Compound  Symmetry  Case  Functional  Defect formation energy [eV]
TiNbN  P3m1  neutral point defect V<sub>N</sub>, nitrogen chemical potential at its upper limit  ML-r2SCAN meta-GGA  4.13